Machine-learning estimates, not calculations

## bcc W (110) grown on Sr2Si (100)
ML-predicted r²SCAN+rVV10 results
remark: this method failed a lab check: work of separation
interface separation energy: 1.21 J/m^2

## KLaTe2 (01-12) grown on ScPO4 (110)
ML-predicted r²SCAN+rVV10 results
interface separation energy: 0.64 J/m^2

## InP (110) grown on BaZrO3 (100)
ML-predicted r²SCAN+rVV10 results
interface separation energy: 0.7 J/m^2

## Im-3m Ta(100) on Pm-3m FeRh(110)
ML-predicted r²SCAN+rVV10 results
interface separation energy: 4 J/m^2